crystal  symmetry  functional  result
Y3Ru4Al12  P63/mmc  ML-r2SCAN, quasi-harmonic to first order  mean linear thermal expansion at 300 K by r2SCAN 9 10⁻⁶/K
YRh(BO3)2  R32  ML-r2SCAN, quasi-harmonic to first order  mean linear thermal expansion at 300 K by r2SCAN 3 10⁻⁶/K
V4InGaCN  P-1  ML-r2SCAN, quasi-harmonic to first order  mean linear thermal expansion at 300 K by r2SCAN 9 10⁻⁶/K
Fe7GaN2  Fm-3m  ML-r2SCAN  mean linear thermal expansion at 300 K 12 ppm/K